Estimated by a model fitted to DFT

α-Al2O3, I at an O site next to an Al interstitial
functional: surrogate HSE06
binding energy (positive if they attract) (between neutral defects): 2.65 eV

4H-SiC, Bi_C-Ru_C complex
functional: ML-HSE06
binding energy evaluated at mid-gap: -0.02 eV

rutile SnO2, Ge at a Sn site next to substitutional Zn on the Sn sublattice
functional: ML-predicted HSE06
complex binding energy for total charge 0: 0.4 eV

silicon, nearest-neighbor pair of a Ni atom at an interstitial site and a Mn_i interstitial
functional: estimated HSE06
binding energy in the neutral charge state: 0.34 eV

wurtzite AlN [P63mc], single Nb atom replacing Al in the first coordination shell of one Be atom in an interstitial position
functional: ML-predicted HSE06
stabilization energy of the pair in Nb_Al(0) + Be_i(0) → Nb_Al–Be_i(0): 1.23 eV

wurtzite GaN, barium atom occupying a gallium site paired with indium on the gallium site
functional: ML-HSE06
neutral complex dissociation energy: 0.03 eV

monoclinic ZrO2, interstitial Co beside Ta on the Zr site
functional: surrogate HSE06
Fermi-level-dependent binding energy at the host's own trapped hole's level: -0.41 eV

monoclinic Ga2O3, nearest-neighbor pair of Si replacing a Ga atom and a Se_O substitution
functional: surrogate HSE06
binding energy in the neutral charge state: -0.31 eV

hexagonal La2O3, nearest-neighbour pair of C on the La sublattice and C substituting for La
functional: estimated HSE06
binding energy when E_F lies at mid-gap: 1.2 eV

zinc-blende ZnS [F-43m], Ni interstitial immediately neighbouring interstitial Li
functional: ML-HSE06
binding energy (positive if they attract) (Li_i(+1) + Ni_i(+2) → Li_i–Ni_i(+3)): -0.8 eV

bulk hexagonal BN, substitutional Cd on the B site next to F substituting for N
functional: ML-HSE06
charge-conserving binding energy for Cd_B(-1) + F_N(0) → Cd_B–F_N(-1): 2.67 eV

monoclinic HfO2, extra Cu atom between lattice sites with O substituting for Hf as its nearest neighbour
functional: estimated HSE06
binding energy of the complex formed via O_Hf(-3) + Cu_i(+1) → O_Hf–Cu_i(-2): 2.68 eV

α-quartz SiO2 [P3221], complex of a B_Si substitution and Br substituting for O
functional: ML-predicted HSE06
charge-neutral pair binding energy: 6.53 eV

MgO [Fm-3m], K on Mg's site next to La on Mg's site
functional: estimated HSE06
binding energy (positive if they attract) (between neutral defects): 6.2 eV

zinc-blende GaAs [F-43m], C on As's site next to interstitial Ga
functional: ML-estimated HSE06
E_B (neutral): 2.18 eV

β-Si3N4, Ga_Si-V_N complex
functional: ML-HSE06
complex binding energy for total charge 0: 1.77 eV

HfZrO4 [Pc], Y atom occupying a Zr site paired with interstitial Fe, an ordered alloy
functional: ML-predicted HSE06
complex binding energy for total charge -3: 0 eV

diamond (C), Be on the C site paired with Be on the C site
functional: ML-predicted HSE06
binding energy (positive if they attract) (Be_C(0) + Be_C(0) → Be_C–Be_C(0)): 4.23 eV

diamond-cubic Ge [Fd-3m], single P atom replacing Ge and the S_Ge substitutional defect side by side
functional: estimated HSE06
binding energy associated with P_Ge(+1) + S_Ge(0) + 2 e⁻ → P_Ge–S_Ge(-1): 0.94 eV

rhombohedral perovskite LaAlO3, C on O's site next to Re on La's site
functional: ML-HSE06
energy gain upon C_O(0) + Re_La(+1) → C_O–Re_La(+1): 1.82 eV

InGaZnO4 [P2/m], Li at a site normally held by In as a nearest neighbour of the Si_Ga substitutional defect, an ordered alloy
functional: estimated HSE06
binding energy (positive if they attract) (Li_In(-2) + Si_Ga(+1) → Li_In–Si_Ga(-1)): 0.73 eV

bixbyite In2O3, Ge on In's site next to interstitial Mn
functional: surrogate HSE06
energy gain upon Ge_In(+1) + Mn_i(+1) → Ge_In–Mn_i(+2): 0.07 eV

wurtzite ZnO, carbon substituting for oxygen paired with tellurium in place of one oxygen atom
functional: ML-estimated HSE06
charge-neutral pair binding energy: 0.75 eV

hexagonal GeO2, Mg in place of one Ge atom next to substitutional Te on the O sublattice
functional: ML-HSE06
binding energy in the neutral charge state: 3.64 eV